Surrogate-model predictions

| formula | method | remark | separation work [J/m^2] |
|---|---|---|---|
| cubic YN(100) covered by cubic LuRh2(111) | estimated r2SCAN+rVV10 | this method failed a lab check: work of separation | 1.98 |
| tetragonal Zr2Si(001) covered by tetragonal W5Si3(100) | estimated r2SCAN+rVV10 | - | 3.62 |
| trigonal CaMg2Sb2(0001) covered by trigonal BaMg2Bi2(0001) | estimated r2SCAN+rVV10 | - | 1.35 |
| orthorhombic PdGe(101) covered by hexagonal Zr(10-10) | estimated r2SCAN+rVV10 | - | 3.58 |